- a-Si₀.₈Ta₀.₁₄La₀.₀₆O₂.₀₄: ML-DFT-HSE06 (remark: a learned potential made the glass) estimated Eg including tail states 5.50 eV
- amorphous As27Se51Si22: ML-DFT-HSE06 (remark: a learned potential made the glass) estimated E_gap (excl. tail states) 2.51 eV
- a-Si₀.₅₅La₀.₃₁Ta₀.₁₄O₁.₉₁₅: ML-DFT-HSE06 (remark: a learned potential made the glass) estimated Eg including tail states 5.51 eV
- a-Si₀.₈Al₀.₁₃Y₀.₀₇O₁.₉: ML-DFT-HSE06 (remark: a learned potential made the glass) estimated Eg including tail states 6.05 eV
- a-Si₀.₄₉Ta₀.₃₁Sc₀.₂O₂.₀₅₅: ML-DFT-HSE06 (remark: a learned potential made the glass) estimated Eg including tail states 5.15 eV
- a-Mg₀.₄₇Sr₀.₄₂Ti₀.₁₁O₁.₁₁: ML-DFT-r2SCAN (remark: a learned potential made the glass) estimated Eg including tail states 3.34 eV
- a-As₀.₃₈Sb₀.₂₅S₀.₃₇: ML-DFT-HSE06 (remark: a learned potential made the glass) estimated E_gap (excl. tail states) 1.87 eV
- a-Ga₀.₀₇As₀.₄₁Te₀.₁₈Se₀.₃₄: ML-DFT-HSE06 (remark: a learned potential made the glass) estimated E_gap (excl. tail states) 1.74 eV
- a-Si₀.₇₁Al₀.₁₆Ta₀.₁₃O₁.₉₈₅: ML-DFT-r2SCAN (remark: a learned potential made the glass) estimated Eg including tail states 3.93 eV
- a-Mg₀.₇₄Sc₀.₂₆O₁.₁₃: ML-DFT-HSE06 (remark: a learned potential made the glass) estimated Eg including tail states 4.61 eV
- amorphous Si35Ga9Sb18S38: ML-DFT-HSE06 (remark: a learned potential made the glass) estimated E_gap (excl. tail states) 1.96 eV
- a-Sb₀.₁₁Te₀.₀₅Se₀.₂₅S₀.₅₉: ML-r²SCAN+D3 (remark: a learned potential made the glass) estimated E_gap (excl. tail states) 1.52 eV
- a-Si₀.₇₂Mg₀.₂₈O₁.₇₂: ML-DFT-HSE06 (remark: a learned potential made the glass) estimated Eg including tail states 5.56 eV
- amorphous silicon yttrium lanthanum oxynitride (Y/(Si+Y+La) = 0.35, La/(Si+Y+La) = 0.19, N/(N+O) = 0.26): ML-DFT-HSE06 (remark: a learned potential made the glass) estimated Eg including tail states 4.32 eV
- amorphous Ga18Ge10Se32S40: ML-r²SCAN+D3 (remark: a learned potential made the glass) estimated E_gap (excl. tail states) 1.69 eV
- amorphous aluminum silicon oxynitride (Si/(Al+Si) = 0.47, N/(N+O) = 0.39): ML-DFT-HSE06 (remark: a learned potential made the glass) estimated Eg including tail states 4.28 eV
- amorphous As23Sb14Te63: ML-DFT-HSE06 (remark: a learned potential made the glass) estimated E_gap (excl. tail states) 1.22 eV
- amorphous Sb49Si6Te27Se18: ML-r²SCAN+D3 (remark: a learned potential made the glass) estimated E_gap (excl. tail states) 1.08 eV
- amorphous Al49Ga28La23 oxide: ML-DFT-HSE06 (remark: a learned potential made the glass) estimated Eg including tail states 5.00 eV
- amorphous Si91La9 oxynitride with 12% N: ML-DFT-r2SCAN (remark: a learned potential made the glass) estimated Eg including tail states 3.73 eV
- amorphous Al81As19 oxide: ML-DFT-HSE06 (remark: a learned potential made the glass) estimated Eg including tail states 4.92 eV
- a-Al₀.₄Sr₀.₃₉Ga₀.₂₁O₁.₃₀₅: ML-DFT-r2SCAN (remark: a learned potential made the glass) estimated Eg including tail states 3.63 eV
- a-Ge₀.₂₇As₀.₂₁Te₀.₃₅Se₀.₁₇: ML-DFT-HSE06 (remark: a learned potential made the glass) estimated E_gap (excl. tail states) 1.49 eV
- amorphous silicon lanthanum aluminum oxynitride (La/(Si+La+Al) = 0.33, Al/(Si+La+Al) = 0.21, N/(N+O) = 0.2): ML-DFT-HSE06 (remark: a learned potential made the glass) estimated Eg including tail states 4.47 eV